# Neural-network predictions for real and hypothetical materials (not calculations)

When cobalt containing dissolved tin at 800 kelvin is calculated with ML-r²SCAN, the ΔG_seg (bulk → GB) is -0.6 eV.
We ran ML-r²SCAN on molybdenum containing dissolved thallium at 600 kelvin and found that its ΔG_seg (bulk → GB) is -1.4 eV.
We ran ML-r²SCAN on ruthenium containing dissolved magnesium at 650 kelvin and found that its ΔG_seg (bulk → GB) is -0.6 eV.
When titanium containing dissolved sodium at 600 kelvin is calculated with ML-r²SCAN, the ΔG_seg (bulk → GB) is -0.3 eV.
When rhodium containing dissolved bismuth at 900 kelvin is calculated with ML-r²SCAN, the ΔG_seg (bulk → GB) is -0.9 eV.
When molybdenum containing dissolved vanadium at 600 kelvin is calculated with ML-r²SCAN, the ΔG_seg (bulk → GB) is 0.0 eV.
When tungsten containing dissolved technetium at 500 kelvin is calculated with ML-r²SCAN, the ΔG_seg (bulk → GB) is -0.7 eV.
We ran ML-r²SCAN on Tl in Cu at 900 K and found that its ΔG_seg (bulk → GB) is -0.7 eV.
When gold containing dissolved titanium at 500 kelvin is calculated with ML-r²SCAN, the ΔG_seg (bulk → GB) is -0.1 eV.
We ran ML-r²SCAN on ruthenium containing dissolved bromine at 600 kelvin and found that its ΔG_seg (bulk → GB) is -1.6 eV.
We ran ML-r²SCAN on nickel containing dissolved fluorine at 400 kelvin and found that its ΔG_seg (bulk → GB) is -1.5 eV.
When rhodium containing dissolved zirconium at 650 kelvin is calculated with ML-r²SCAN, the ΔG_seg (bulk → GB) is -0.6 eV.
We ran ML-r²SCAN on the Ba impurity in HCP Co at T = 400 K and found that its ΔG_seg (bulk → GB) is -2.1 eV.
We ran ML-r²SCAN on copper containing dissolved oxygen at 750 kelvin and found that its ΔG_seg (bulk → GB) is -0.8 eV.
When palladium containing dissolved bismuth at 900 kelvin is calculated with ML-r²SCAN, the ΔG_seg (bulk → GB) is -0.4 eV.
When tungsten containing dissolved arsenic at 700 kelvin is calculated with ML-r²SCAN, the ΔG_seg (bulk → GB) is -1.9 eV.
We ran ML-r²SCAN on copper containing dissolved sulfur at 650 kelvin and found that its ΔG_seg (bulk → GB) is -1.0 eV.
We ran ML-r²SCAN on Tl in Pt at 550 K and found that its ΔG_seg (bulk → GB) is -0.5 eV.
When palladium containing dissolved nitrogen at 400 kelvin is calculated with ML-r²SCAN, the ΔG_seg (bulk → GB) is -0.4 eV.
When K in Ni at 800 K is calculated with ML-r²SCAN, the ΔG_seg (bulk → GB) is -2.0 eV.
We ran ML-r²SCAN on cobalt containing dissolved gallium at 650 kelvin and found that its ΔG_seg (bulk → GB) is -0.2 eV.
We ran ML-r²SCAN on Mg in Co at 600 K and found that its ΔG_seg (bulk → GB) is -0.5 eV.
We ran ML-r²SCAN on platinum containing dissolved bismuth at 500 kelvin and found that its ΔG_seg (bulk → GB) is -0.7 eV.
We ran ML-r²SCAN on the As impurity in HCP Co at T = 450 K and found that its ΔG_seg (bulk → GB) is -0.5 eV.